Machine-learning estimates, not calculations

P2$_1$/m ZrTe$_3$(001)/Fm-3m SrCl$_2$(110) junction; ML-predicted r2SCAN+rVV10 (remark: this method failed a lab check: work of separation); ideal work of separation: 0.26 J/m²
Fm-3m Au(100) on Pm-3m Ca3SnO(100); ML-predicted r2SCAN+rVV10 (remark: this method failed a lab check: work of separation); ideal work of separation: 1.38 J/m²
P-43m Cu3TaS4(100) on Cmc21 Bi2GeO5(100); ML-predicted r2SCAN+rVV10; ideal work of separation: 0.68 J/m²
R-3m Bi$_2$Se$_3$(0001)/P4/nmm BiOF(001) junction; ML-predicted r2SCAN+rVV10; ideal work of separation: 0.3 J/m²
Pm-3m HfRu(100)/R3m NiS(10-11) junction; ML-predicted r2SCAN+rVV10; ideal work of separation: 4.04 J/m²
C2/c CaGa4O7(110) on Pnnm RuP2(010); ML-predicted r2SCAN+rVV10; ideal work of separation: 1.79 J/m²
I4/mmm In(101)/Fm-3m ThO$_2$(111) junction; ML-predicted r2SCAN+rVV10 (remark: this method failed a lab check: work of separation); ideal work of separation: 0.61 J/m²
Fm-3m Al(110)/P6$_3$/mmc Hf(10-11) junction; ML-predicted r2SCAN+rVV10; ideal work of separation: 3.37 J/m²
Pm-3m Ca$_3$BiN(100)/Pmc2$_1$ ScAlN$_2$(010) [wurtzite (10-10)] junction; ML-predicted r2SCAN+rVV10; ideal work of separation: 1.76 J/m²
P4/mmm CuAu(110)/P2$_1$/m ZrSe$_3$(001) junction; ML-predicted r2SCAN+rVV10 (remark: this method failed a lab check: work of separation); ideal work of separation: 0.97 J/m²
Cmcm NiB(111)/Fm-3m Pt(111) junction; ML-predicted r2SCAN+rVV10; ideal work of separation: 4.06 J/m²
P4/mmm SrNb$_4$O$_6$(001)/I-42m V$_3$S(110) junction; ML-predicted r2SCAN+rVV10; ideal work of separation: 1.82 J/m²
Pm-3m Sr$_3$SnO(110)/F-43m GaSb(110) junction; ML-predicted r2SCAN+rVV10 (remark: this method failed a lab check: work of separation); ideal work of separation: 0.94 J/m²
film of Au(111) on Mo-terminated SrMoO$_3$(001); ML-predicted r2SCAN+rVV10 (remark: this method has passed no lab check, and failed one on pairs that react); ideal work of separation: 1.59 J/m²
Pbcn W$_2$C(010)/P3$_2$21 SiO$_2$(10-10) junction; ML-predicted r2SCAN+rVV10 (remark: this method failed a lab check: work of separation); ideal work of separation: 3.74 J/m²
P6$_3$/mmc Ti$_2$InN(0001)/Fm-3m Li$_3$Sb(111) junction; ML-predicted r2SCAN+rVV10 (remark: this method failed a lab check: work of separation); ideal work of separation: 1.59 J/m²
Fm-3m AcH$_2$(110)/I-42d SiO$_2$(100) junction; ML-predicted r2SCAN+rVV10 (remark: this method failed a lab check: work of separation); ideal work of separation: 2.27 J/m²
P4$_2$/n Zr$_3$Ge(100)/P-43m Cu$_3$NbSe$_4$(100) junction; ML-predicted r2SCAN+rVV10 (remark: this method failed a lab check: work of separation); ideal work of separation: 2.06 J/m²
P6$_3$/mmc Ti$_2$GaC(0001)/R-3c NdAlO$_3$(10-14) junction; ML-predicted r2SCAN+rVV10 (remark: this method failed a lab check: work of separation); ideal work of separation: 2.79 J/m²
P4/nmm TaMoN(001)/F-43m ScPdSb(100) junction; ML-predicted r2SCAN+rVV10 (remark: this method failed a lab check: work of separation); ideal work of separation: 1.45 J/m²
P-42$_1$c Pd$_4$Se(100)/Pnma PdSi(011) junction; ML-predicted r2SCAN+rVV10; ideal work of separation: 3.75 J/m²
Pm-3m ThRh$_3$(110)/P4$_2$/mnm V$_8$N(110) junction; ML-predicted r2SCAN+rVV10; ideal work of separation: 5.86 J/m²
film of Pt$_3$Sn(111) on BaO-terminated BaSnO$_3$(001); ML-predicted r2SCAN+rVV10 (remark: this method failed a lab check: a work of adhesion's change between two substrates); ideal work of separation: 0.76 J/m²
Ce(001) on HfO2(101) (tetragonal zirconia structure); ML-predicted r2SCAN+rVV10 (remark: this method failed a lab check: a work of adhesion's change between two substrates); ideal work of separation: 1.91 J/m²
P6$_4$22 TaSi$_2$(10-10)/Fm-3m NaCl(100) junction; ML-predicted r2SCAN+rVV10 (remark: this method failed a lab check: work of separation); ideal work of separation: 0.67 J/m²
P6$_3$/mmc Er(0001)/Pm-3m HoRh(111) junction; ML-predicted r2SCAN+rVV10; ideal work of separation: 3.2 J/m²
P6/mmm HfB$_2$(10-11)/P-6m2 MoP(10-10) junction; ML-predicted r2SCAN+rVV10; ideal work of separation: 3.15 J/m²
P6$_3$/mmc CuS(0001)/P-3m1 BaMg$_2$P$_2$(0001) junction; ML-predicted r2SCAN+rVV10 (remark: this method failed a lab check: work of separation); ideal work of separation: 1.21 J/m²
P6$_4$22 TaSi$_2$(10-10)/I-42d CdSnP$_2$(110) junction; ML-predicted r2SCAN+rVV10 (remark: this method failed a lab check: work of separation); ideal work of separation: 1.96 J/m²
Pm-3m YPt$_3$(100)/Fm-3m Co$_2$FeAl(110) junction; ML-predicted r2SCAN+rVV10; ideal work of separation: 4.08 J/m²
Fm-3m Cu(100)/P6/mmm MgB$_2$(10-11) junction; ML-predicted r2SCAN+rVV10; ideal work of separation: 2.67 J/m²
P6/mmm BaAg$_5$(11-21)/Fm-3m LaN(100) junction; ML-predicted r2SCAN+rVV10 (remark: this method failed a lab check: work of separation); ideal work of separation: 1.09 J/m²